{"formula": "rhombohedral Cd7 Mg1 O32 Sb12", "sg": "R-3m", "xc": "ML-r2SCAN+U shifted to the HSE06 gap", "Abbe number": 16}